# Properties predicted by machine learning for known or invented materials

With ML-r2SCAN+rVV10, we obtain for the t-ZrO2(100)/AlSb(110) interface (remark: this method failed a lab check) an interfacial work of separation of 1.2 J/m².

Calculations on the MoSe2(0001)/AgInTe2(001) interface with ML-r2SCAN+rVV10 (remark: this method failed a lab check) yield an interfacial work of separation of 0.2 J/m².

With ML-r2SCAN+rVV10, we obtain for the BaMg2As2(0001)/GdScO3(100) interface (remark: this method failed a lab check) an interfacial work of separation of 1.2 J/m².

Calculations on the NiF2(100)/CdZnTe2(100) [zincblende (110)] interface with ML-r2SCAN+rVV10 (remark: this method failed a lab check) yield an interfacial work of separation of 0.6 J/m².

With ML-r2SCAN+rVV10, we obtain for the MoP(10-10)/AcBr3(10-11) interface (remark: this method failed a lab check) an interfacial work of separation of 0.3 J/m².

With ML-r2SCAN+rVV10, we obtain for Fm-3m ThN(100) on P63/mcm Zr5Ge3(10-10) (remark: this method failed a lab check) an interfacial work of separation of 2.6 J/m².

With ML-r2SCAN+rVV10, we obtain for Pm-3m TbMg(100) on I4/mmm SrO2(001) (remark: this method failed a lab check) an interfacial work of separation of 7.0 J/m².

Calculations on R-3c Ga2O3(01-12) on Pnma PrScO3(101) with ML-r2SCAN+rVV10 (remark: this method failed a lab check) yield an interfacial work of separation of 2.2 J/m².

With ML-r2SCAN+rVV10, we obtain for the NbPd3(112)/NiTiO3(0001) interface (remark: this method failed a lab check) an interfacial work of separation of 2.1 J/m².

Calculations on the MoN(10-10)/MgBe2N2(0001) interface with ML-r2SCAN+rVV10 (remark: this method failed a lab check) yield an interfacial work of separation of 1.8 J/m².

Calculations on P-3m1 TiTe2(0001) on P63/mmc Mg(0001) with ML-r2SCAN+rVV10 (remark: this method failed a lab check) yield an interfacial work of separation of 0.7 J/m².

With ML-r2SCAN+rVV10, we obtain for the ZrTe3(10-1)/PtSi(011) interface (remark: this method failed a lab check) an interfacial work of separation of 1.0 J/m².

With ML-r2SCAN+rVV10, we obtain for the Pd(111)/SrTiO3(100) interface (remark: this method failed a lab check) an interfacial work of separation of 1.5 J/m².

Calculations on Pm-3m YZn(100) on R3m WS2(0001) with ML-r2SCAN+rVV10 (remark: this method failed a lab check) yield an interfacial work of separation of 1.5 J/m².

With ML-r2SCAN+rVV10, we obtain for I4/mmm In(101) on P-3m1 CaMg2N2(0001) (remark: this method failed a lab check) an interfacial work of separation of 0.8 J/m².

With ML-r2SCAN+rVV10, we obtain for Pnma Ni3B(010) on F-43m CdSe(100) (remark: this method failed a lab check) an interfacial work of separation of 2.5 J/m².

Calculations on the trigonal Pr2O3(01-11)/InGaZnO4(11-20) interface with ML-r2SCAN+rVV10 (remark: this method failed a lab check) yield an interfacial work of separation of 1.5 J/m².

With ML-r2SCAN+rVV10, we obtain for Fm-3m Cu(100) on Fm-3m ZrC(100) (remark: this method failed a lab check) an interfacial work of separation of 2.5 J/m².

Calculations on the Al(100)/Ba2CaWO6(110) interface with ML-r2SCAN+rVV10 (remark: this method failed a lab check) yield an interfacial work of separation of 1.3 J/m².

With ML-r2SCAN+rVV10, we obtain for the Si3Ge(112) [diamond structure (110)]/InSb(111)A interface (remark: this method failed a lab check) an interfacial work of separation of 1.3 J/m².

Calculations on the Ti3O(10-11)/InTaO4(010) interface with ML-r2SCAN+rVV10 (remark: this method failed a lab check) yield an interfacial work of separation of 3.4 J/m².

With ML-r2SCAN+rVV10, we obtain for the SnO2(101)/rhombohedral GeTe(11-20) interface (remark: this method failed a lab check) an interfacial work of separation of 1.0 J/m².

With ML-r2SCAN+rVV10, we obtain for the Ni2In3(10-10)/cubic HfO2(111) interface (remark: this method failed a lab check) an interfacial work of separation of 0.8 J/m².

Calculations on the V6Si5(010)/SrAl4O7(100) interface with ML-r2SCAN+rVV10 (remark: this method failed a lab check) yield an interfacial work of separation of 1.1 J/m².